CuCdSi3Sb5 (space group P1), (010) surface by ML-r2SCAN+rVV10 → IP 4.71 eV